compound & method & remark & electron barrier [eV] \\
\hline
Fd-3m MgCu2(100) on Pbca HfO2(010) & ML-r2SCAN+rVV10 with HSE06 band edges & this method failed a lab check & 1.4 \\
Mg(0001) [P63/mmc] deposited on CdO(100) [Fm-3m] & ML-r2SCAN+rVV10 with HSE06 band edges & this method failed a lab check & -1.1 \\
LaZn5(10-10) [P6/mmm] deposited on RbLaO2(0001) [R-3m] & ML-r2SCAN+rVV10 with HSE06 band edges & this method failed a lab check & 3.7 \\
YSi2(11-20) [P6/mmm] deposited on Y2SiO5(11-1) [C2/c] & ML-r2SCAN+rVV10 with HSE06 band edges & this method failed a lab check & 2.0 \\
Ag2F(01-11) [P-3m1] deposited on GaP(110) [F-43m] & ML-r2SCAN+rVV10 with HSE06 band edges & this method failed a lab check & 1.5 \\
CrO2(100) [P42/mnm] deposited on GdScO3(100) [Pnma] & ML-r2SCAN+rVV10 with HSE06 band edges & this method failed a lab check; 4f levels left out & 4.2 \\
ZrTe(11-20) [P-6m2] deposited on Ag2ZnSiS4(010) [Pc] & ML-r2SCAN+rVV10 with HSE06 band edges & this method failed a lab check & 1.0 \\
HfRu(110) [Pm-3m] deposited on MgB7(001) [Imma] & ML-r2SCAN+rVV10 with HSE06 band edges & this method failed a lab check & 0.8 \\
CoGa3(100) [P42/mnm] deposited on MoS2(0001) [P63/mmc] & ML-r2SCAN+rVV10 with HSE06 band edges & this method failed a lab check & 0.5 \\
ZrSi2(021) [Cmcm] deposited on InNbO4(010) [P2/c] & ML-r2SCAN+rVV10 with HSE06 band edges & this method failed a lab check & 0.8 \\
LaZn(110) [Pm-3m] deposited on CaO2H2(0001) [P-3m1] & ML-r2SCAN+rVV10 with HSE06 band edges & this method failed a lab check & 1.0 \\
CoSi(110) [P213] deposited on ZrGeTe4(010) [Cmc21] & ML-r2SCAN+rVV10 with HSE06 band edges & this method failed a lab check & 0.4 \\
Re(10-11) [P63/mmc] deposited on CuGaO2(01-12) [R-3m] & ML-r2SCAN+rVV10 with HSE06 band edges & this method failed a lab check & 1.0 \\
LuMg(110) [Pm-3m] deposited on MgB7(011) [Imma] & ML-r2SCAN+rVV10 with HSE06 band edges & this method failed a lab check & 0.9 \\
Ca(100) [Fm-3m] deposited on Lu2O3(110) [Ia-3] & ML-r2SCAN+rVV10 with HSE06 band edges & this method failed a lab check & 0.8 \\
CuS(0001) [P63/mmc] deposited on BeTe(110) [F-43m], lattice match 2 & ML-r2SCAN+rVV10 with HSE06 band edges & this method failed a lab check & 1.2 \\
Ir(100) [Fm-3m] deposited on Ba2CaWO6(110) [I4/m] & ML-r2SCAN+rVV10 with HSE06 band edges & this method failed a lab check & 1.3 \\
LaZn5(10-10) [P6/mmm] deposited on Li3VO4(010) [C2/c] & ML-r2SCAN+rVV10 with HSE06 band edges & this method failed a lab check & 0.7 \\
Pm-3n Nb3Te(100) on R-3m Sb2Te2Se(0001) & ML-r2SCAN+rVV10 with HSE06 band edges & this method failed a lab check & -0.1 \\
Al(100) [Fm-3m] deposited on SrZrO3(010) [Pnma], lattice match 3 & ML-r2SCAN+rVV10 with HSE06 band edges & this method failed a lab check & 1.1 \\
Pt(111) [Fm-3m] deposited on Ba3GeO(010) [Pnma] & ML-r2SCAN+rVV10 with HSE06 band edges & this method failed a lab check & 0.8 \\
Pt(100) [Fm-3m] deposited on TiS2(0001) [P-3m1] & ML-r2SCAN+rVV10 with HSE06 band edges & this method failed a lab check & 0.2 \\
La(0001) [P63/mmc] deposited on BaTiF6(11-20) [R-3m] & ML-r2SCAN+rVV10 with HSE06 band edges & this method failed a lab check & 0.4 \\
Cr2AlC(0001) [P63/mmc] deposited on MnSe(100) [Fm-3m] & ML-r2SCAN+rVV10 with HSE06 band edges & this method failed a lab check & 0.7 \\
YB12(110) [Fm-3m] deposited on RbErS2(0001) [R-3m] & ML-r2SCAN+rVV10 with HSE06 band edges & this method failed a lab check; 4f levels left out & 3.0 \\
Ag(100) [Fm-3m] deposited on PdSe2(001) [Pbca] & ML-r2SCAN+rVV10 with HSE06 band edges & this method failed a lab check & 0.2 \\
ScTe(10-13) [P63/mmc] deposited on TeO3(01-12) [R-3c], lattice match 2 & ML-r2SCAN+rVV10 with HSE06 band edges & this method failed a lab check & -0.2 \\
TaS2(0001) [P63/mmc] deposited on BaCu2O2(101) [I41/amd] & ML-r2SCAN+rVV10 with HSE06 band edges & this method failed a lab check & 1.8 \\
NdZn(100) [Pm-3m] deposited on MgTe2O5(010) [Pbcn] & ML-r2SCAN+rVV10 with HSE06 band edges & this method failed a lab check; 4f levels left out & 1.1 \\
Fm-3m Ir(100) on C2/m Y2Si2O7(110) & ML-r2SCAN+rVV10 with HSE06 band edges & this method failed a lab check & 2.8 \\
W(111) [Im-3m] deposited on NaMgAs(001) [P4/nmm] & ML-r2SCAN+rVV10 with HSE06 band edges & this method failed a lab check & 0.0 \\
ZrSi(111) [Cmcm] deposited on Sr3GeO(010) [Pnma] & ML-r2SCAN+rVV10 with HSE06 band edges & this method failed a lab check & 0.8 \\